Estimates, from a fitted model

Columns: ML-estimated low-frequency dielectric constant; ML-estimated point of fusion [K]
NaCd0.32Sn1.68O4 (Pnma) 12.6 1613
Al<sub>2</sub>As<sub>2.94</sub>P<sub>0.06</sub>H<sub>12</sub>N<sub>3</sub>O<sub>12</sub> 5.9 677
Ga2Co2Bi2O9 16.5 1399
NOSe2Y3 15.7 1992
GdSeTaO<sub>6</sub> 16.8 1623
NbTiNdO<sub>6</sub> 34.7 1992
Sn<sub>2</sub>N<sub>2</sub>S 19.4 1379
KSSiP (Pbcm) 9.4 1129
ZnSrSi<sub>2</sub>O<sub>6</sub> 8.6 1567
NaLaHf2O6 31.3 2487
Nd<sub>2</sub>Pr<sub>9</sub>Te<sub>3</sub>Cl<sub>9</sub>O<sub>21</sub> 13.9 1730
InNdS<sub>3</sub> 21.0 1441
B3ErO10Sr4 10.5 1804
SbI0.75Cl2.25 14.2 385
Ir<sub>4</sub>Nd<sub>2</sub>O<sub>11</sub> 17.0 1802
Nd<sub>3</sub>PrCa<sub>4</sub>O<sub>10</sub> 22.2 2149
Ba<sub>2</sub>HoNbCe<sub>0.018</sub>Se<sub>0.6036</sub>O<sub>5.4324</sub> (Fm-3m) 35.5 2216
CdCa<sub>2</sub>Se<sub>3</sub>O<sub>12</sub> (P6<sub>3</sub>/m) 8.7 1128
Ru<sub>6</sub>HoNd<sub>7</sub>O<sub>24</sub> 21.1 1914
C<sub>2</sub>NiO<sub>3</sub> (C2/m) 5.4 984
Ta<sub>4</sub>Ca<sub>5</sub>O<sub>15</sub> 36.4 2102
Co1.9Cu0.1GeO4 10.5 1674
O<sub>6</sub>TaTiTm (Pnma) 29.2 2095
Nb<sub>3</sub>Mg<sub>3</sub>LaO<sub>12</sub> 26.0 1749
K3EuBr6 5.8 905
NdNa<sub>4</sub>SbO<sub>6</sub> 12.1 1717
Y<sub>2</sub>MnMg<sub>0.8</sub>Co<sub>0.2</sub>O<sub>6</sub> 16.5 2031
Mg2Ga4Si5O18 6.3 1787
LiH<sub>2</sub>Cl<sub>3</sub> 6.4 292
Pb<sub>2</sub>Sc<sub>2</sub>O<sub>7</sub> 27.7 1744
EuI3O9 11.1 838
Ba<sub>2</sub>Mg<sub>0.9</sub>Zn<sub>0.1</sub>WO<sub>6</sub> 18.7 2152